Estimates for ideal, clean interfaces

* I-43d Y2C3(100) on Pm-3m RuAl(100): ML-r2SCAN+rVV10 ideal work of separation (W<sub>sep</sub>) 3.55 J/m²
* Pnnm CuSe<sub>2</sub>(010) on a Pm-3m HoRh(100) substrate: ML-r2SCAN+rVV10 ideal work of separation (W<sub>sep</sub>) 3.46 J/m²